Predictions of a model fitted to DFT for known or invented materials (not calculations):

- Ti2RuGe3 in P6_3/mmc, No. 194, neutral ruthenium monovacancy, Ru-rich: ML-DFT-r2SCAN energy of formation 1.2 eV
- monolayer arsenene/NiSi2(110): ML-r2SCAN+rVV10 with HSE06 band edges (remark: this method failed a lab check) Schottky barrier to the conduction band 0.7 eV
- Sr(111) on a LaAlO3(10−14) substrate: ML-r2SCAN+rVV10 with HSE06 band edges Schottky barrier to the conduction band 0.7 eV
- (100)-oriented La3Fe4Si4 surface in I-43m, No. 217: ML-DFT-r2SCAN vacuum work function 3.1 eV
- Sc2FeNi3Sn3Sb4 in P1, No. 1: ML-DFT-r2SCAN free-carrier plasma frequency 2.1 eV
- Rh2Ge on SiGe(001): ML-r2SCAN with HSE06 band edges (remark: this method failed a lab check) Schottky barrier to the conduction band 0.8 eV
- CoRuZnGa in I-4m2, No. 119: ML-DFT-r2SCAN electron-phonon resistivity at 300 K 16 micro-ohm cm
- Fd-3m ZnAl2O4(100) on P63mc ZnO(11-20): ML-r2SCAN+rVV10 with HSE06 band edges hole barrier from ZnAl2O4 into ZnO -1.0 eV